Surrogate-model predictions

[ML-estimated HSE06] wurtzite GaN in P63mc, Br on N's site next to interstitial Ga (remark: shallow levels aren't counted): +3/+1 ionization level above the VBM = 2.22 eV
[ML-predicted HSE06] α-Al2O3, B on Al's site next to Ga on Al's site (remark: shallow levels aren't counted): ε(+1/0) − E_V = 0.86 eV
[estimated HSE06] monoclinic HfO2 in P21/c, nearest-neighbor pair of a V_O vacancy and molybdenum in place of one hafnium atom (remark: shallow levels aren't counted): energy of the +1/0 transition above the valence band top = 3.67 eV
[ML-estimated HSE06] 4H-SiC, C at an interstitial site as a nearest neighbour of As substituting for C (remark: shallow levels aren't counted): thermodynamic +2/+1 level above the valence band = 1.16 eV
[ML-estimated HSE06] hafnon, HfSiO4, first-neighbour pair formed by the P-on-Si substitution and Na at a site normally held by Hf (remark: shallow levels aren't counted): transition level above valence band (0/-2) = 1.34 eV
[ML-predicted HSE06] zinc-blende ZnS, Ag on Zn's site next to O on S's site (remark: shallow levels aren't counted): +1/0 ionization level above the VBM = 0.12 eV
[surrogate HSE06] zinc-blende BN, B_N-Se_N complex (remark: shallow levels aren't counted): transition level above valence band (+1/0) = 2.16 eV
[estimated HSE06] bixbyite In2O3 in Ia-3, V_O-Li_i pair (remark: shallow levels aren't counted): transition level above valence band (+2/+1) = 2.27 eV
[ML-estimated HSE06] C in Fd-3m, As on C's site next to interstitial N (remark: shallow levels aren't counted): thermodynamic charge transition level (+2/+1) from the valence band = 0.45 eV
[ML-estimated HSE06] baddeleyite (ZrO2), Cl on O's site next to In on Zr's site (remark: shallow levels aren't counted): thermodynamic charge transition level (+4/+2) from the valence band = 0.44 eV
[ML-estimated HSE06] zircon (ZrSiO4), Ti replacing a Zr atom next to a missing Zr atom (remark: shallow levels aren't counted): energy of the 0/-2 transition above the valence band top = 1.58 eV
[ML-HSE06] Hf0.5Zr0.5O2 in hafnia's polar orthorhombic form, with Hf and Zr in alternate (001) planes, Zn on the Zr sublattice paired with W substituting for Hf at nearest-neighbour distance (remark: shallow levels aren't counted): location of ε(-5/-6) above the valence band edge = 5.55 eV
[surrogate HSE06] beta-Ga2O3 in C2/m, complex of interstitial gallium and a Li_i interstitial (remark: shallow levels aren't counted): E(+4/+2) − E_VBM = 3.21 eV
[surrogate HSE06] wurtzite ZnO, Be_i defect and the Be interstitial on neighbouring sites (remark: shallow levels aren't counted): transition level above valence band (+4/+2) = 2.01 eV
[ML-predicted HSE06] germanium, Co_i-K_i complex (remark: shallow levels aren't counted): transition level for +2/0 relative to the VBM = 0.67 eV
[ML-HSE06] rutile SnO2, N on O's site next to S on O's site (remark: shallow levels aren't counted): transition level for +5/+4 relative to the VBM = 0.12 eV
[estimated HSE06] zinc-blende GaAs in F-43m, interstitial Mn atom paired with substitutional Si on the Ga site at nearest-neighbour distance (remark: shallow levels aren't counted): +2/+1 ionization level above the VBM = 0.52 eV
[estimated HSE06] α-quartz SiO2, F-on-O substitution immediately neighbouring interstitial O (remark: shallow levels aren't counted): transition level above valence band (+1/0) = 1.49 eV
[ML-predicted HSE06] anatase TiO2 in I41/amd, substitutional niobium on the titanium sublattice paired with a manganese interstitial (remark: shallow levels aren't counted): ε(+2/+1) referenced to the valence band edge = 3.18 eV
[ML-estimated HSE06] wurtzite AlN in P63mc, substitutional C on the Al sublattice next to substitutional Te on the N sublattice (remark: shallow levels aren't counted): 0/-1 charge-state transition energy above the VBM = 4.33 eV
[estimated HSE06] 2H-MoS2 in P63/mmc, Si substituting for S with an empty Mo lattice site as its nearest neighbour (remark: shallow levels aren't counted): transition level above valence band (+1/0) = 0.13 eV
[surrogate HSE06] zinc-blende InP in F-43m, La on In's site next to interstitial C (remark: shallow levels aren't counted): +1/0 level, VBM-referenced = 0.64 eV
[ML-estimated HSE06] silicon, complex of sulfur in place of one silicon atom and a lithium interstitial (remark: shallow levels aren't counted): transition level above valence band (+2/+1) = 0.06 eV
[ML-predicted HSE06] bixbyite Sc2O3, F on O's site next to Lu on Sc's site (remark: shallow levels aren't counted): ε(+1/0) − E_V = 5.19 eV
[surrogate HSE06] cubic Y2O3, nearest-neighbour pair of an extra H atom between lattice sites and Fe on the Y sublattice (remark: shallow levels aren't counted): location of ε(0/-2) above the valence band edge = 3.99 eV
[ML-HSE06] CaF2 in Fm-3m, Ta occupying one Ca site directly beside a vacant F site (remark: shallow levels aren't counted): +2/+1 thermodynamic level (from VBM) = 6.8 eV
[ML-estimated HSE06] rutile GeO2 in P42/mnm, nearest-neighbor pair of Zn on the Ge site and Ge on the O site (remark: shallow levels aren't counted): thermodynamic +4/+2 level above the valence band = 1.44 eV
[ML-HSE06] crystalline InGaZnO4, with Ga and Zn ordered in rows, W_In-Be_i pair (remark: shallow levels aren't counted): +2/+1 thermodynamic level (from VBM) = 2.92 eV
[ML-HSE06] tetragonal SrTiO3 in I4/mcm, C_Ti substitution paired with an O atom occupying a Ti site (remark: shallow levels aren't counted): +2/+1 level relative to the VBM = 1.09 eV
[surrogate HSE06] cubic BAs in F-43m, Cl substituting for As and C on the B sublattice side by side (remark: shallow levels aren't counted): position of the 0/-1 level above the VBM = 1.73 eV
[ML-predicted HSE06] 2H-WSe2 in P63/mmc, Cu at an interstitial site in the first coordination shell of Ge substituting for W (remark: shallow levels aren't counted): ε(0/-1) above the valence band maximum = 0.29 eV